Predictions of a model fitted to DFT:

Within ML-r²SCAN, Ba3Ti2Bi6IrS4O15 (R3m) (T/K = 300) is found to have a monoisotopic lattice thermal conductivity of 1.23 W m-1 K-1.
Within ML-r2SCAN+rVV10, NaGe3AsTe5 (Pm) is found to have an average lattice thermal conductivity κL at 300 K without isotope scattering (Boltzmann transport equation, r2SCAN) of 0.70 W m-1 K-1.
Within ML-r²SCAN, MgAlIO6 (P-31c) (temperature: 300) is found to have an average lattice thermal conductivity κL at 300 K without isotope scattering (Boltzmann transport equation, r2SCAN) of 11.9 W m-1 K-1.
Within ML-r²SCAN, SrHf(BiO3)2 (R-3) (T/K = 300) is found to have a monoisotopic lattice thermal conductivity of 1.71 W m-1 K-1.